{"compound": "Ca3YO4", "space_group": "Cmmm", "system": "(010) surface", "method": "ML-r²SCAN", "work function [eV]": 3.02}